Q: What does ML-r2SCAN+U give for YNi7O12 in No. 204?
A: The incompressibility is 215 GPa.

Q: What does ML-r2SCAN+rVV10 give for a RhSc7Cl12(31-42) slab in No. 148?
A: The specific surface energy is 0.35 J m-2.

Task: estimate the ML-r2SCAN+rVV10 result for CsTlTe2 in No. 15 (temperature: 300).
Answer: isotopically pure average lattice thermal conductivity at 300 K (r2SCAN, BTE) 0.290 W/mK

Task: estimate the ML-HSE06 result for the Cr_Zn defect in Cu2ZnSiS4 (copper zinc silicon sulfide) in No. 121 (remark: further charges may be stable).
Answer: (0/−) charge transition level above the VBM 1.84 eV

Task: estimate the ML-r2SCAN+U+rVV10 result for a MoSc2O6(100) slab in No. 4.
Answer: ionization potential (IP) 7.63 eV

Task: estimate the ML-r2SCAN result for La2CuAlS5 in No. 15.
Answer: electron effective mass 1.04 m_0

Q: What does ML-HSE06 + SOC give for In0.625Ga0.375P/In0.125Ga0.875As0.8125P0.1875 on GaAs(001) (remark: this method failed a lab check)?
A: The ΔEv (In0.625Ga0.375P relative to In0.125Ga0.875As0.8125P0.1875) is -0.37 eV.

Q: What does ML-r2SCAN give for the (100) surface of Pd2Sb in Cmc21?
A: The specific surface energy is 0.93 J m-2.

Task: estimate the ML-r2SCAN+rVV10 result for amorphous Hf77Nb16Ta7 oxide (remark: a learned potential made the glass).
Answer: modulus of elasticity 135 GPa

Task: estimate the ML-r2SCAN result for a neutral Tb vacancy in Tb3AuO6 in P-1 (Tb-rich).
Answer: formation energy E_f 13.25 eV

Task: estimate the ML-r2SCAN, quasi-harmonic to first order result for Th2C2Te in No. 15.
Answer: r²SCAN orientation-averaged coefficient of linear thermal expansion at 300 K 7.5 ppm/°C

Task: estimate the ML model of a dielectric-dependent hybrid + SOC result for the interface of LaScO3 with PbHf0.25Sn0.75O3, coherently strained to (001)-oriented BaSn0.5Ge0.5O3 (remark: this method failed a lab check).
Answer: ΔEv (LaScO3 relative to PbHf0.25Sn0.75O3) -0.53 eV